Surrogate-model predictions for real and hypothetical materials.

At the ML-r²SCAN level, a neutral Ba-site vacancy in BaIrGa [No. 198] (Ba-rich) shows a formation energy of 3.18 eV.
At the ML-r²SCAN level, a neutral Co-site vacancy in BHf2Co4 [No. 62] (Co-rich) shows a formation energy of 1.46 eV.
According to ML-r²SCAN+rVV10, a neutral Se-site vacancy in In2SiSe3 [No. 2] (Se-rich) has a formation energy of 2.09 eV.
At the ML-r²SCAN level, a neutral C-site vacancy in Ti4C2N3 [No. 194] (C-rich) shows a formation energy of 0.12 eV.
According to ML-r²SCAN+rVV10, a neutral Na-site vacancy in Na2SnS3 [No. 12] (Na-rich) has a formation energy of 3.74 eV.
According to ML-r²SCAN+U, a neutral Ni-site vacancy in Zn2NiWO6 [No. 87] (Ni-rich) has a formation energy of 4.73 eV.
According to ML-r²SCAN, a neutral O-site vacancy in Fe2WO6 [No. 136] (O-rich) has a formation energy of 3.82 eV.
At the ML-r²SCAN level, a neutral Ir-site vacancy in Sr3Sn2IrO9 [No. 15] (Ir-rich) shows a formation energy of 3.26 eV.
According to ML-r²SCAN+U, a neutral O-site vacancy in GaAl3O6 [No. 33] (O-rich) has a formation energy of 5.93 eV.
At the ML-r²SCAN level, a neutral Ir-site vacancy in AgIrS [No. 62] (Ir-rich) shows a formation energy of 0.83 eV.
According to ML-r²SCAN, a neutral Mn vacancy in Mn4Pt10YGe [P2/m] (Mn-rich) has a formation energy of 2.14 eV.
At the ML-r²SCAN+rVV10 level, a neutral Ag-site vacancy in Na6Ag3Ta2SbTe12 [No. 15] (Ag-rich) shows a formation energy of 0.96 eV.
At the ML-r²SCAN level, a neutral Co-site vacancy in ZrCo2 [No. 194] (Co-rich) shows a formation energy of 1.84 eV.
According to ML-r²SCAN, a neutral O-site vacancy in Ti2ReO6 [No. 136] (O-rich) has a formation energy of 4.99 eV.
At the ML-r²SCAN level, a neutral B vacancy in GaB4 [Pnma] (B-rich) shows a formation energy of 2.25 eV.
According to ML-r²SCAN, a neutral Mn-site vacancy in Mn6Nb4AlCo2 [No. 194] (Mn-rich) has a formation energy of 1.91 eV.
At the ML-r²SCAN+rVV10 level, a neutral Sb vacancy in Ba9Ge6Sb5 [P2/m] (Sb-rich) shows a formation energy of 1.89 eV.
At the ML-r²SCAN level, a neutral Y-site vacancy in YFe4Ge2 [No. 136] (Y-rich) shows a formation energy of 3.93 eV.
At the ML-r²SCAN level, a neutral Sc vacancy in ScAsSe [P4/nmm] (Sc-rich) shows a formation energy of 5.74 eV.
At the ML-r²SCAN level, a neutral Ba-site vacancy in BaAgP3O9 [No. 19] (Ba-rich) shows a formation energy of 9.78 eV.
At the ML-r²SCAN+rVV10 level, a neutral Se vacancy in BiIrSe [P-1] (Se-rich) shows a formation energy of 3.35 eV.
According to ML-r²SCAN+rVV10, a neutral Se-site vacancy in CsAcCdSe3 [No. 63] (Se-rich) has a formation energy of 2.95 eV.
According to ML-r²SCAN+rVV10, a neutral N-site vacancy in TaPNCl7 [No. 14] (N-rich) has a formation energy of 1.97 eV.
According to ML-r²SCAN, a neutral Se vacancy in Y3ZrSe3 [I-43m] (Se-rich) has a formation energy of 4.48 eV.
At the ML-r²SCAN level, a neutral Bi-site vacancy in BiIrO4 [No. 147] (Bi-rich) shows a formation energy of 4.42 eV.
At the ML-r²SCAN+rVV10 level, a neutral Sn-site vacancy in MgSn4Sb3Se4S6 [No. 36] (Sn-rich) shows a formation energy of 0.96 eV.
According to ML-r²SCAN, a neutral Hf-site vacancy in Hf3Ge [No. 223] (Hf-rich) has a formation energy of 1.39 eV.
According to ML-r²SCAN, a neutral Sr-site vacancy in Sr5Ta2O9(O2) [No. 15] (Sr-rich) has a formation energy of 7.50 eV.
According to ML-r²SCAN+U, a neutral O-site vacancy in CsNaMnSb2O6 [No. 4] (O-rich) has a formation energy of 2.99 eV.
At the ML-r²SCAN level, a neutral O-site vacancy in Ca3Co2Re2O12 [No. 1] (O-rich) shows a formation energy of 3.60 eV.
According to ML-r²SCAN, a neutral O vacancy in MgSiO3 [Pm-3m] (O-rich) has a formation energy of 5.87 eV.
According to ML-r²SCAN, a neutral Ge vacancy in Hf3GeO8 [I-42m] (Ge-rich) has a formation energy of 9.88 eV.